{"compound": "Ge1 Ni4 Sr2 Te3", "space_group": "P-4m2, tetragonal", "method": "ML-r2SCAN", "resistivity times mean free path along best axis [×10⁻¹⁶ Ω m²]": 13.8}